Calculated results with some random noise added

[approximate HSE06] baddeleyite-type hafnium oxide, H–N defect pair (Hᵢ–Nᵢ) (remark: H_i–N_i(-2) can rearrange into a lower defect; the host may rearrange around H_i–N_i(-2); H_i–N_i can rearrange into a lower defect): transition level below conduction band (0/-2) = 1.93 eV